Formula  Symmetry  System  Method  Remark  Result
K2Cd(GeO3)2  No. 166  -  ML-r²SCAN  -  hole effective mass 2.60 mₑ
CaMnO3  P-1  (011) surface, from the bulk band edges  ML-HSE06  -  valence band maximum below the vacuum level 6.45 eV
Cu8Ge7MnO8N8  No. 8  -  ML-r2SCANh  -  estimated band gap E_g 1.94 eV
Na3Pb2HfS6  No. 12  -  ML-r²SCAN  -  estimated band gap E_g 0.00 eV
calcium tin oxide  No. 30  temperature: 300  ML-r2SCAN+rVV10  -  directionally averaged lattice thermal conductivity κ_l at 300 K for a monoisotopic composition (Peierls–Boltzmann equation, r2SCAN) 8.0 W/(m K)
a-ZrO2-Al2O3-HfO2 (molar ratio 53:20.5:26.5)  -  -  ML-r2SCAN with HSE06's shift  a learned potential made the glass; this method failed a lab check  estimated Tauc gap 5.34 eV
Bi2BaSe4  R-3m  (0001) surface, from the bulk band edges  ML-r2SCAN+rVV10  -  valence band maximum below the vacuum level 5.88 eV
FeRuRh2  I4/mmm  -  ML-r²SCAN  -  plasma frequency ω_p 4.21 eV